{"compound": "Cd(0001)/Li2O(110) interface", "method": "ML-r2SCAN+rVV10", "remark": "this method failed a lab check", "work of separation [J/m²]": 0.68}
{"compound": "Ca5Ga6O14", "space_group": "No. 36", "system": "N on the O site", "method": "ML-HSE06", "remark": "further charges may be stable", "transition level above valence band (0/-1) [eV]": 2.55}
{"compound": "Be3FeMnNi6Rh2Si", "space_group": "No. 8", "method": "ML-r2SCAN", "phonon-limited resistivity at 300 K [μΩ cm]": 22.3}
{"compound": "Hg2GeO4", "space_group": "Fddd", "method": "ML-r2SCAN+rVV10", "estimated band gap [eV]": 1.38}